These calculated values have been blurred a little, so none is exact.

The short answer is that the approximate r²SCAN+rVV10 with HSE06 band edges electron barrier for the cubic Ca(100)/SnSe(010) [Cmcm] contact (remark: this method failed a lab check: a barrier's change between two metals on one substrate) is 0.09 eV.
Turning to the TaN(10-10) [P-6m2]/rhombohedral LiNbO3(11-20) contact (remark: this method failed a lab check: a barrier's change between two metals on one substrate), the approximate r²SCAN+rVV10 with HSE06 band edges hole barrier amounts to about 3.6 eV.
Within approximate HSE06, the transition level above valence band (-1/-2) for the vacancy–C complex (V(O)–C(Si)) in α-quartz SiO2 (P3221, no. 154) comes to 7.34 eV.
We consider Zn on Ga's site next to a vacancy of Ga in zinc-blende GaP (F-43m) (remark: Zn_Ga–v_Ga(0) can rearrange into a lower defect; the host may rearrange around Zn_Ga–v_Ga(0); Zn_Ga–v_Ga(-1) can rearrange into a lower defect; the host may rearrange around Zn_Ga–v_Ga(-1); Zn_Ga–v_Ga can rearrange into a lower defect), for which the approximate HSE06 transition level below conduction band (0/-1) is about 1.53 eV.
Note on the vacancy–Sr complex (V(La)–Sr(La)) in hexagonal La2O3 (remark: the host may rearrange around Sr_La–v_La(0); the host may rearrange around v_La(0)): binding energy (positive if they attract) (between neutral defects) with approximate HSE06 is about 1.21 eV.
Note that the approximate HSE06 + spin-orbit coupling electron barrier from the first layer into the second for the GaSb/In0.25Ga0.75As0.375Sb0.625 heterojunction, pseudomorphic on GaSb(110) is -0.65 eV.
We report the approximate r²SCAN (Ansatz, on a learned potential's structure, grain ang: 15, mesh ang: 48, relaxed ang: 10) segregation energy per defect for a Ru (10-15) grain boundary with interstitial C at sites 1 and 3 and substitutional O at the tight site as about -1.86 eV.
Entry for As in place of Si at the interface of GaP on Si(001) (1.69×10¹⁴ per cm²): approximate HSE06 segregation energy (from the interior of Si) = -0.14 eV.
[approximate HSE06] The segregation energy (from the interior of Si0.75Ge0.25) for the Si/Si0.75Ge0.25(001) heterostructure with Zn replacing an interfacial Ge or Si atom (incorporated dose: 1.66x10^14 at/cm2) (remark: the alloy is an ordered stand-in) is about -0.09 eV.
Note that the approximate r2SCAN upper bound on the migration barrier (within the (2 0 -1) plane) for Na migration by the interstitial mechanism in Ga2O3 (C2/m, β-phase, charge +1) is 1.65 eV.
Within approximate HSE06, the binding energy (positive if they attract) (between neutral defects) for the Sr–C complex (Sr(Hf)–C(O)) in monoclinic HfZrO4 (Pc, no. 7, ordered alloy) comes to 4.59 eV.
Next is Al on Si's site next to Al on Si's site in 3C-SiC (F-43m), where approximate r2SCAN puts the lowest energy found relative to the nearest pair (charge -2, 4.36 Å apart) at -0.06 eV.
